Calculated results with some random noise added

We ran approximate HSE06 hybrid DFT on a carbon-for-gallium substitution complexed with a sulfur-for-nitrogen substitution in hexagonal GaN and found that its binding energy (positive if they attract) (C_Ga(+1) + S_N(+1) + e⁻ → C_Ga–S_N(+1)) is 1.14 eV. When a germanium-for-zirconium substitution complexed with a niobium-for-zirconium substitution in m-ZrO$_{2}$ is calculated with approximate HSE06 hybrid DFT, the binding energy (positive if they attract) (between neutral defects) is 0.09 eV. We ran approximate HSE06 hybrid DFT on an aluminum-for-hafnium substitution complexed with copper at an interstitial site in monoclinic HfO$_{2}$ (P2$_{1}$/c, monoclinic) and found that its binding energy (positive if they attract) (Al_Hf(-1) + Cu_i(-1) → Al_Hf–Cu_i(-2)) is 0.79 eV. When nitrogen at an interstitial site complexed with nitrogen at an interstitial site in 4H-SiC is calculated with approximate HSE06 hybrid DFT, the transition level below conduction band (0/-2) is -0.06 eV. When a silicon-for-hafnium substitution complexed with an oxygen-site vacancy in monoclinic HfZrO$_{4}$ (Pc, monoclinic) (ordered mixed crystal) is calculated with approximate HSE06 hybrid DFT, the transition level above valence band (0/-1) is 4.95 eV. When F on O's site next to Zr on Al's site in alpha-Al2O3 (R-3c) is calculated with approximate HSE06 hybrid DFT, the binding energy (positive if they attract) (between neutral defects) is 1.59 eV. We ran approximate HSE06 hybrid DFT on a nitrogen-for-oxygen substitution complexed with a tin-for-silicon substitution in α-quartz SiO$_{2}$ (remark: the host may rearrange around N_O–Sn_Si(+3); N_O–Sn_Si(+3) may not be converged; the host may rearrange around N_O–Sn_Si(+2)) and found that its transition level above valence band (+3/+2) is 0.31 eV. We ran approximate HSE06 hybrid DFT on Si on Ga's site next to interstitial O in beta-Ga2O3 (C2/m) and found that its binding energy (positive if they attract) (Fermi level at mid-gap) is 0.32 eV. We ran approximate HSE06 hybrid DFT on a lanthanum-for-hafnium substitution complexed with a silicon-on-hafnium antisite defect in zircon-type HfSiO$_{4}$ (remark: the host may rearrange around La_Hf–Si_Hf(+1)) and found that its transition level above valence band (+2/+1) is 0.18 eV. We ran approximate HSE06 hybrid DFT on a tin substitutional complexed with iron at an interstitial site in diamond cubic Si (Fd-3m, cubic) and found that its binding energy (positive if they attract) (Fermi level at the valence band's top) is 0.25 eV. We ran approximate HSE06 hybrid DFT on interstitial F in InGaZnO4 (P2/m) (an ordered alloy) (remark: F_i can rearrange into a lower defect) and found that its transition level above valence band (0/-1) is 0.97 eV. We ran approximate HSE06 hybrid DFT on a beryllium-for-indium substitution complexed with an indium-site vacancy in cubic InP (F-43m, cubic) (remark: Be_In–v_In(0) can rearrange into a lower defect; the host may rearrange around Be_In–v_In(0); Be_In–v_In can rearrange into a lower defect; v_In(0) can rearrange into a lower defect; the host may rearrange around v_In(0); v_In can rearrange into a lower defect) and found that its binding energy (positive if they attract) (Be_In(-1) + v_In(0) + h⁺ → Be_In–v_In(0)) is 1.99 eV.